- amorphous Zn45Si37Zr14Y4 oxide: ML-r2SCAN+rVV10 (remark: a learned potential made the glass) formation energy per atom -2.61 eV per atom